# Neural-network predictions for possibly hypothetical materials (not first-principles results)

Compound & Symmetry & Method & G [GPa] \\
\hline
orthorhombic Ta2O5 & C2221 & ML-r2SCAN & 70 \\
Tb5Ni2In4 & Pbam & ML-r2SCAN & 38.2 \\
Ni7Zr16N16P12 & R3m & ML-r2SCAN & 95 \\
triclinic Ti10MoSeO26 & P-1 & ML-r2SCAN & 81 \\